Rough figures, taken from calculations and perturbed at random

bixbyite Y2O3, Zr on Y's site next to interstitial H by approximate HSE06 → +2/0 thermodynamic level (from VBM) 3.75 eV
polar orthorhombic HfO2, N atom occupying an O site next to Sc at a Hf site by approximate HSE06 → energy of the +3/+2 transition above the valence band top 1.57 eV
4H-SiC, first-neighbour pair formed by Sc substituting for Si and substitutional Ti on the Si site by approximate HSE06 → transition level for 0/-1 relative to the VBM 0.09 eV
monoclinic ZrO2, Ge at a site normally held by Zr with one La atom in place of a host Zr atom as its nearest neighbour by approximate HSE06 (remark: the host may rearrange around Ge_Zr–La_Zr(+1)) → thermodynamic charge transition level (+2/+1) from the valence band 0.01 eV
monoclinic Ga2O3, Si on Ga's site next to Zn on Ga's site by approximate HSE06 → (+1/0) level measured from the valence band maximum 0.34 eV
α-Al2O3, C_O-Si_Al complex by approximate HSE06 → transition level above valence band (+1/0) 2.92 eV